Surrogate-model predictions for possibly hypothetical materials (not calculations).

ML-r2SCAN run on tetragonal Ca3Y2Sc15In8Ga12 (I4/mmm) finished: largest principal plasma frequency = 2.06 eV
ML-r2SCAN run on tetragonal YGa3Si6Pt3Rh (I-4m2) finished: largest principal plasma frequency = 4.22 eV
ML-r2SCAN run on hexagonal Ta2FeSi3 (P6_3/mmc) finished: largest principal plasma frequency = 2.92 eV
ML-r2SCAN run on tetragonal Mg2Pd5Os (I4/mmm) finished: largest principal plasma frequency = 4.17 eV
ML-r2SCAN run on orthorhombic Ce2CoSe (Cmcm) finished: largest principal plasma frequency = 2.73 eV
ML-r2SCAN run on tetragonal Ti4Ag3 (I4/mmm) finished: largest principal plasma frequency = 3.96 eV
ML-r2SCAN run on tetragonal Sr6TiFe5Ge3Sb9Rh12 (P-4m2) finished: largest principal plasma frequency = 2.46 eV
ML-r2SCAN run on tetragonal Re2CoGaC (P4/mmm) finished: largest principal plasma frequency = 4.36 eV